Approximate values from a learned model for materials that may not exist (not simulated directly)

ML-r2SCAN run on GaIr5 (space group Cmmm, #65) finished: interband ε2 (0.75 eV) = 84
ML-r2SCAN+rVV10 run on BiS2 (space group C2/m, #12), T = 300 K finished: heat capacity weighted anharmonic linewidth percent of frequency = 4.11
ML-r2SCAN+rVV10 shifted to the HSE06 gap run on Cs4Ga2Te5 (space group P-1) finished: refractive index at long wavelengths = 2.26
ML-r2SCAN+rVV10 shifted to the HSE06 gap run on Ca3P2 (space group Ia-3) finished: efficiency of an ideal solar cell 0.5 μm thick by direct absorption = 8.3 %
ML-r2SCAN run on TaRhGa (space group P1, #1), T = 300 K finished: lattice thermal diffusivity = 2.58 mm²/s
ML-r2SCAN+rVV10 run on YZr3Te2S3 (space group P-6m2, #187) finished: colour CIELAB (L*) = 69.0
ML-r2SCAN run on Na2Li4SeS2 (space group C2/m, #12) finished: longitudinal sound speed = 5.39 km/s
ML-r2SCAN+U+rVV10 shifted to the HSE06 gap run on Cs3Mg2MnBr9 (space group R-3m, #166) finished: onset of direct absorption at 10 per μm = 5.71 eV
ML-r2SCAN run on NpNi4Zn (space group Cmmm, #65) finished: lead of parallel spins over the best other order = -13 meV per magnetic atom
ML-r2SCAN run on ZrNbNi9Al (space group P63mc, #186) finished: volume = 11.9 Å³ per atom
ML-r2SCAN shifted to the HSE06 gap run on Ba3O2(O2) (space group P21/c, #14) finished: onset of direct absorption at 10 per μm = 4.98 eV
ML-r2SCAN run on Si9Ni2Ir6Pt3 (space group P4/nmm, #129) finished: density = 12.9 g/cm³
ML-HSE06 run on Al4Ge3O12 (space group C2/c, #15) finished: predicted band gap with spin-orbit coupling = 5.44 eV
ML-r2SCAN run on ZrLaAg2 (space group F-43m, #216) finished: reflectance (650 nm) = 54.6 %
ML-r2SCAN+rVV10 run on Ba8Y4O3 (space group I4/mmm, #139) finished: width of hyperbolic range = 0.000 eV
ML-r2SCAN run on AuB5Te8 (space group F-43m) finished: cohesive energy with spin-orbit coupling = 3.38 eV/atom
ML-r2SCAN+U run on NiFe2SiO6 (space group Cm, #8), T = 300 K finished: isochoric heat capacity = 2.80 MJ/(m³ K)
ML-r2SCAN shifted to the HSE06 gap run on Bi(HCO2)3 (space group R3m, #160) finished: refractive index at 589 nm (across c) = 1.81
ML-r2SCAN run on Ir5Pd (space group Cmmm, #65) finished: interband ε2 (3 eV) = 17.1
ML-r2SCAN run on InGa3Pb2F16 (space group Pca21, #29) finished: distance to the next conduction band = 0.10 eV
ML-r2SCAN run on BaTi2Sb2 (space group I4/mmm) finished: resistivity times mean free path along best axis = 27.3 ×10⁻¹⁶ Ω m²
ML-r2SCAN+rVV10 run on CoAs (space group P63/mmc) finished: largest atomic moment = 0.46 μB
ML-r2SCAN with HSE06 band edges run on AgAl3As2Se2 (space group P-4m2, #115), carbon-for-arsenic substitution (remark: further charges may be stable) finished: transition level below conduction band (0/-1) = 2.02 eV
ML-r2SCAN+rVV10 with HSE06 band edges run on Fm-3m ThO2(111) on Pnnm RuSb2(010) finished: conduction offset (film less substrate) = 2.99 eV